Approximate values from a learned model for materials that may not exist (not simulated directly)

Calculations on ordered MgSe0.6S0.4(310) in Cmc2_1 with ML-r2SCAN+rVV10 yield an E_surf of 0.64 J/m^2.

With ML-DFT (r2SCAN), we obtain for Ga1 Hf1 Rh2(11-20) in P6_3/mmc an E_surf of 1.94 J/m^2.

With ML-DFT-PBEsol, we obtain for Co1 H6 V2(213) in I4/mmm an E_surf of 1.34 J/m^2.

With ML-DFT (r2SCAN), we obtain for Mg1 Rh2 S4(110) in P4/mmm an E_surf of 0.76 J/m^2.